At the ML-r2SCAN level, Ca₃CuAl₃ (#12) shows an ε2 at 1.25 eV excluding the intraband (Drude) term of 23.0. According to ML-r2SCAN, Pt₆AgCr (#123) has an ε2 at 1.25 eV excluding the intraband (Drude) term of 47.8. According to ML-r2SCAN, Zr2Re3Os (P63/mmc) has an ε2 at 1.25 eV excluding the intraband (Drude) term of 43.3. According to ML-r2SCAN, Ta₂Zn₄Ga₃CuPd₂ (#139) has an ε2 at 1.25 eV excluding the intraband (Drude) term of 28.6. At the ML-r2SCAN level, Ca₃Ir₄Cu₄ (#71) shows an ε2 at 1.25 eV excluding the intraband (Drude) term of 29.6. At the ML-r2SCAN level, NiPt₃ (#25) shows an ε2 at 1.25 eV excluding the intraband (Drude) term of 39.7. According to ML-r2SCAN, HfFe₄Pt (#216) has an ε2 at 1.25 eV excluding the intraband (Drude) term of 40.3. At the ML-r2SCAN level, CaTm2Ru2 (I4/mmm) shows an ε2 at 1.25 eV excluding the intraband (Drude) term of 23.9. At the ML-r2SCAN level, AlZr₂Pt (#99) shows an ε2 at 1.25 eV excluding the intraband (Drude) term of 35.3. At the ML-r2SCAN level, Co₂Cu₃ (#166) shows an ε2 at 1.25 eV excluding the intraband (Drude) term of 28.8. At the ML-r2SCAN level, Ca2Ta3In5Pd9 (P212121) shows an ε2 at 1.25 eV excluding the intraband (Drude) term of 31.0. At the ML-r2SCAN level, Hf3Ca2Bi2 (C2/m) shows an ε2 at 1.25 eV excluding the intraband (Drude) term of 16.6.